| Crystal | Space group | Functional | Result |
|---|---|---|---|
| TiSb | P63/mmc, hexagonal | ML-r²SCAN+rVV10, quasi-harmonic to first order | r2SCAN-calculated average linear thermal expansivity at T = 300 K 8.7 10⁻⁶/K |
| PbNb2O6 | C2/c, monoclinic | ML-r2SCAN meta-GGA | average linear thermal expansion coefficient at 300 K 6.2 10⁻⁶/K |